Al₀.₁₂₅Ga₀.₈₇₅As₀.₈₇₅P₀.₁₂₅/In₀.₃₁₂₅Al₀.₆₈₇₅As, strained to InP (001) by ML-HSE06+SOC (remark: this method failed a lab check) -> valence band offset ΔEv (positive if lower in In₀.₃₁₂₅Al₀.₆₈₇₅As) 0.40 eV
ZnSe/GaAs0.3125P0.4375Sb0.25 on GaAs(001) by ML-HSE06+SOC (remark: this method failed a lab check) -> valence band offset ΔEv (positive if lower in GaAs₀.₃₁₂₅P₀.₄₃₇₅Sb₀.₂₅) -1.07 eV
In₀.₃₁₂₅Ga₀.₆₈₇₅P/In₀.₈₁₂₅Al₀.₁₈₇₅P, strained to AlAs₀.₉₃₇₅P₀.₀₆₂₅ (001) by ML-HSE06+SOC (remark: this method failed a lab check) -> valence band offset ΔEv (positive if lower in In₀.₈₁₂₅Al₀.₁₈₇₅P) 0.06 eV
Si₀.₉₃₇₅Ge₀.₀₆₂₅/Si₀.₉₆₈₇₅Ge₀.₀₃₁₂₅, strained to Si (001) by ML-HSE06+SOC (remark: this method failed a lab check) -> valence band offset ΔEv (positive if lower in Si₀.₉₆₈₇₅Ge₀.₀₃₁₂₅) 0.03 eV
gallium nitride/In₀.₁₈₇₅Al₀.₅₆₂₅Ga₀.₂₅N, strained to In₀.₃₁₂₅Al₀.₅₆₂₅Ga₀.₁₂₅N (0001) by ML-HSE06+SOC (remark: this method failed a lab check) -> valence band offset ΔEv (positive if lower in In₀.₁₈₇₅Al₀.₅₆₂₅Ga₀.₂₅N) 0.25 eV
magnesium sulfide/cadmium sulfide, strained to GaAs (001) by ML-HSE06+SOC (remark: this method failed a lab check) -> valence band offset ΔEv (positive if lower in CdS) -1.00 eV
In₀.₈₁₂₅Ga₀.₁₈₇₅As/AlAs₀.₀₆₂₅Sb₀.₉₃₇₅, strained to InSb (001) by ML-HSE06+SOC (remark: this method failed a lab check) -> valence band offset ΔEv (positive if lower in AlAs₀.₀₆₂₅Sb₀.₉₃₇₅) 0.09 eV
Al₀.₄₃₇₅Ga₀.₅₆₂₅As/GaAs₀.₃₁₂₅P₀.₆₈₇₅, strained to In₀.₂₅Al₀.₀₆₂₅Ga₀.₆₈₇₅As (110) by ML-HSE06+SOC (remark: this method failed a lab check) -> valence band offset ΔEv (positive if lower in GaAs₀.₃₁₂₅P₀.₆₈₇₅) -0.07 eV
GaAs/AlAs0.8125P0.0625Sb0.125 on GaAs(001) by ML-HSE06+SOC (remark: this method failed a lab check) -> valence band offset ΔEv (positive if lower in AlAs₀.₈₁₂₅P₀.₀₆₂₅Sb₀.₁₂₅) 0.31 eV
Si₀.₇₅Ge₀.₂₅/Si₀.₈₇₅Ge₀.₀₃₁₂₅Sn₀.₀₉₃₇₅, strained to InAs (001) by ML-HSE06+SOC (remark: this method failed a lab check) -> valence band offset ΔEv (positive if lower in Si₀.₈₇₅Ge₀.₀₃₁₂₅Sn₀.₀₉₃₇₅) 0.04 eV
Al₀.₁₂₅Ga₀.₈₇₅As₀.₈₁₂₅P₀.₁₈₇₅/Al₀.₀₆₂₅Ga₀.₉₃₇₅As, strained to Al₀.₁₂₅Ga₀.₈₇₅As (110) by ML-HSE06+SOC (remark: this method failed a lab check) -> valence band offset ΔEv (positive if lower in Al₀.₀₆₂₅Ga₀.₉₃₇₅As) -0.10 eV
GaAs₀.₁₂₅Sb₀.₈₇₅/aluminum antimonide, strained to InP (001) by ML-HSE06+SOC (remark: this method failed a lab check) -> valence band offset ΔEv (positive if lower in AlSb) 0.37 eV
germanium/Zn₀.₁₂₅Mg₀.₈₇₅S, strained to GaAs (001) by ML-HSE06+SOC (remark: this method failed a lab check) -> valence band offset ΔEv (positive if lower in Zn₀.₁₂₅Mg₀.₈₇₅S) 2.52 eV
GaP₀.₃₇₅Sb₀.₆₂₅/AlAs₀.₉₃₇₅P₀.₀₆₂₅, strained to In₀.₁₂₅Ga₀.₈₇₅As (001) by ML-HSE06+SOC (remark: this method failed a lab check) -> valence band offset ΔEv (positive if lower in AlAs₀.₉₃₇₅P₀.₀₆₂₅) 1.21 eV
Si0.5Ge0.5/Ge on Sb(001) by ML-HSE06+SOC (remark: this method failed a lab check) -> valence band offset ΔEv (positive if lower in Ge) -0.22 eV
In₀.₅Ga₀.₅As/Hg₀.₃₁₂₅Cd₀.₆₈₇₅S, strained to In₀.₈₇₅Al₀.₁₂₅As (001) by ML-HSE06+SOC (remark: this method failed a lab check) -> valence band offset ΔEv (positive if lower in Hg₀.₃₁₂₅Cd₀.₆₈₇₅S) 0.97 eV